A fitted model's guesses for possibly hypothetical materials (not calculations).

With ML-r²SCAN, we obtain for monoclinic MgTlB5O10 (011) (P21/c, No. 14) a valence band maximum below the vacuum level of 6.82 eV.

Calculations on the (001) surface of Mg18Si5C14 (P-4m2) with ML-r²SCAN yield a valence band maximum below the vacuum level of 2.99 eV.

With ML-r²SCAN, we obtain for monoclinic SiB2CS2 (10-1) (P21/m, No. 11) a valence band maximum below the vacuum level of 5.32 eV.

Calculations on orthorhombic Bi2RaS4 (011) (Pnma, No. 62) with ML-r²SCAN yield a valence band maximum below the vacuum level of 5.24 eV.

Calculations on trigonal SnZn2MgF10 (0001) (P3m1, No. 156) with ML-r²SCAN yield a valence band maximum below the vacuum level of 9.58 eV.

Calculations on trigonal KGeIO6 (0001) (P312, No. 149) with ML-r²SCAN+rVV10 yield a valence band maximum below the vacuum level of 5.42 eV.

Calculations on the (010) surface of Cs4P2O6·4H2O (Cc) with ML-r²SCAN+rVV10 yield a valence band maximum below the vacuum level of 4.86 eV.

Calculations on the (013) surface of Tl2PdSc4Se6S2 (P-1) with ML-r²SCAN+rVV10 yield a valence band maximum below the vacuum level of 5.34 eV.

Calculations on rhombohedral ScNaO2 (0001) (R-3m, No. 166) with ML-r²SCAN yield a valence band maximum below the vacuum level of 2.32 eV.

With ML-r²SCAN, we obtain for trigonal BTGS (10-10) (P321, No. 150) a valence band maximum below the vacuum level of 5.72 eV.

Calculations on orthorhombic TlKBr4 (100) (P212121, No. 19) with ML-r²SCAN+rVV10 yield a valence band maximum below the vacuum level of 7.09 eV.

Calculations on triclinic AuGa3Mg3La2S12 (01-3) (P-1, No. 2) with ML-r²SCAN+rVV10 yield a valence band maximum below the vacuum level of 5.97 eV.

With ML-r²SCAN+rVV10, we obtain for tetragonal AlCdAgSrTe4 (100) (I-4, No. 82) a valence band maximum below the vacuum level of 5.49 eV.

With ML-r²SCAN, we obtain for tetragonal Ca2ThGeW2O12 (110) (I41/a, No. 88) a valence band maximum below the vacuum level of 6.78 eV.

With ML-r²SCAN, we obtain for tetragonal Al2K2Ca3O5Se2 (105) (I4/mmm, No. 139) a valence band maximum below the vacuum level of 3.38 eV.

With ML-r²SCAN, we obtain for the (100) surface of Al6TeS12 (C2/m) a valence band maximum below the vacuum level of 6.12 eV.

Calculations on the (101) surface of Cs2SnI2Cl4 (I4/mmm) with ML-r²SCAN+rVV10 yield a valence band maximum below the vacuum level of 6.43 eV.

With ML-r²SCAN, we obtain for rhombohedral ZrSc3K3S8 (01-12) (R-3m, No. 166) a valence band maximum below the vacuum level of 5.18 eV.

Calculations on orthorhombic VNbSrO6 (010) (Pna21, No. 33) with ML-r²SCAN yield a valence band maximum below the vacuum level of 6.90 eV.

With ML-r²SCAN+rVV10, we obtain for orthorhombic Au2GeSeS2 (010) (Cmc21, No. 36) a valence band maximum below the vacuum level of 5.82 eV.

With ML-r²SCAN+U+rVV10, we obtain for monoclinic trititanium pentoxide (010) (Cm, No. 8) a valence band maximum below the vacuum level of 4.08 eV.

With ML-r²SCAN+rVV10, we obtain for monoclinic tin ditelluride (001) (P21/c, No. 14) a valence band maximum below the vacuum level of 5.30 eV.

With ML-r²SCAN, we obtain for orthorhombic AlSr3As3 (111) (Pnma, No. 62) a valence band maximum below the vacuum level of 2.85 eV.

With ML-r²SCAN, we obtain for rhombohedral B7AsP6 (10-17) (R3m, No. 160) a valence band maximum below the vacuum level of 5.47 eV.